{"compound": "Bi16GeO19(SO3)7", "space_group": "P1", "system": "(11-1)-oriented surface", "method": "ML-DFT (r2SCAN)", "surface formation energy [J/m²]": 0.47}
{"compound": "rhombohedral Ba2BiSbO6", "system": "K-on-Ba substitution", "method": "ML-hybrid DFT (HSE06)", "remark": "further charges may be stable", "(0/-1) charge transition level above the VBM [eV]": 0.01}
{"compound": "Ba2SrO2Br2", "space_group": "C2/m", "method": "ML-optB86b-vdW", "enthalpy of formation [eV atom⁻¹]": -2.62}
{"compound": "HgBi4S7", "space_group": "Cm", "system": "(401)-oriented surface", "method": "ML-r2SCAN+rVV10", "surface formation energy [J/m²]": 0.48}